Learned estimates of DFT results:

| crystal | method | remark | electron barrier [eV] |
|---|---|---|---|
| P63/mcm Hf5Si3(0001) on C2/c Lu2SiO5(11-1) | ML-r²SCAN+rVV10 with HSE06 band edges | this method failed a lab check | 1.4 |